All results below come from a machine-learned surrogate that estimates what the named method would give; none is a calculation or measurement. Some random noise has been added.

Modelling Rh(111) deposited over carbon at 2.9 atoms per nm² on PtCoO2(01-12) (remark: this method has passed no lab check, and failed one on pairs that react) with ML-estimated r²SCAN+rVV10, one finds that the film-substrate work of separation (including relaxation, with the impurity remaining on the surface where it is more stable) is about 2.54 J m-2.
The ML-estimated HSE06 number for the binding energy of the complex (> 0 is attractive) for neutral pair from neutral constituents of the Pd<sub>Ga</sub>–Ti<sub>Ga</sub> complex in 3C-gallium phosphide is 0.86 eV.
If you need the binding energy for neutral defects (energy cost of separating the pair) for a pair made of substitutional N on the Ge site and B in an interstitial position in zinc-blende SiGe (chemically ordered alloy), ML-estimated HSE06 gives 4.3 eV.
The ML-estimated r2SCAN segregation energy per atom (most stable interface position minus a position inside the semiconductor) for interstitial boron at the interface between Ga and SiGe(001) (remark: an idealized interface) is -3.6 eV.
If ML-estimated HSE06 is used for single-layer WS2 with bromine occupying one S site sitting right next to a vacancy left by a missing W atom, the resulting neutral-pair binding energy is about 1.9 eV.
The ML-estimated HSE06 number for the complex binding energy (positive means attraction) for neutral defects of the tantalum–carbon complex (Ta_i–C_Zn) in ZnSe is 4.7 eV.
When W(110) deposited over 4.1e14 atoms/cm² of zirconium on Ta-terminated tungsten carbide-type TaN(0001) (remark: this method has passed no lab check, and failed one on pairs that react) is treated with ML-estimated r²SCAN+rVV10, the separation energy per unit area (after relaxation, impurity kept on the side that minimizes the energy) is 3.1 J m-2.
Note that the ML-estimated HSE06 binding energy (positive if they attract) (between neutral defects) for the selenium-aluminum pair (Se_P–Al_In) in ZB indium monophosphide is about 0.3 eV.
The work of separation (relaxed, with the impurity staying on whichever surface gives the lower energy) obtained with ML-estimated r²SCAN+rVV10 for W(110) deposited over a sheet density of 3.4e14 nitrogen atoms per cm² on RhSi(001) (remark: this method has passed no lab check, and failed one on pairs that react) is 3.10 J m-2.
ML-estimated r2SCAN predicts the best-site segregation energy for a substitutional antimony atom sitting between the TiAl2 film and the Si(001) surface (remark: an idealized interface) to be 0.18 eV.
If you need the E_bind for neutral pair from neutral constituents (> 0 is attractive) for a defect pair of a substitutional Co impurity and a substitutional Pt impurity (Co_Ge–Pt_Ge) in diamond-cubic germanium (Fd3̄m, no. 227), ML-estimated HSE06 gives about 0.15 eV.
When a single oxygen interstitial at the Sn/SiGe(001) interface (remark: an idealized interface) is treated with ML-estimated r2SCAN, the best-site segregation energy (interface minus semiconductor interior) is -0.6 eV.
Within ML-estimated r²SCAN+rVV10, the work of separation after relaxation for the Cu(111)/corundum-type Al2O3(0001) boundary decorated with a sheet density of 3.8e14 nitrogen atoms per cm² (remark: this method failed a lab check: a work of adhesion's change between two substrates) comes to 1.2 J m-2.
The short answer is that the ML-estimated HSE06 complex binding energy (> 0 is attractive) for neutral pair from neutral constituents for an Ag(i)-Pd(Ca) pair in CaF2 (Fm-3m, no. 225) is about 2.5 eV.
The value we adopt for the ML-estimated HSE06 binding energy (positive if they attract) (between neutral defects) of a vacancy of Si next to Au on Si's site in 3C-SiC (F-43m) is 0.9 eV.
Entry for Cu(001) on Mo2N(001) with 6.7e14 aluminum atoms per square centimetre between them (remark: this method has passed no lab check, and failed one on pairs that react): ML-estimated r²SCAN+rVV10 work of separation after relaxation = 3.1 J m-2.
ML-estimated r2SCAN predicts the segregation energy (final minus initial energy as the dopant leaves the semiconductor interior for the best interface site) for a-Al0.8Y0.2O1.5 on Ge(001) with a substitutional silicon atom at the interface (remark: an idealized interface; a learned potential made the glass) to be about -1.7 eV.
